Estimates, from a fitted model

# ML-estimated static dielectric constant; ML-estimated volume per atom [Å³/atom]; ML-estimated band gap [eV]; ML-estimated Debye temperature [K]
Pd₂Bi₆Hf₆Se₈S₁₇ 40.2 23.9 0.8 192
B₁₀Ca₆Fe₃GdO₂₇ 10.7 10.75 3.1 551
ScInO3 13.9 12.48 4.1 510
AgBiTeMoSe₈ 22.1 26.6 0.9 162
GaEuBaO₄ (I4/mmm) 16.8 14.81 3.3 365
Cd₀.₉₈Hg₀.₀₂As₂ 17.6 25.0 1.0 211
TiMn₂S₆ 30.1 18.60 1.0 332
IrO₅Se 8.0 13.32 1.7 296
TaSnDyO₆ (Pbcn) 18.6 12.59 4.2 445
Ba₃As₂ 23.3 36.7 0.9 175
WEr₂Cl₂O₅ 12.4 15.93 3.7 283
BeScLuTe₃S 17.6 25.7 0.9 216
Li10N3Cl 9.0 12.35 2.6 602
CoGdO₃ 18.2 10.54 1.3 463
YbTiPO6 16.2 11.58 3.6 514
Ba₂YbNb₀.₉Sb₀.₁Ce₀.₀₁₈O₆.₀₃₆ 33.1 14.75 3.8 397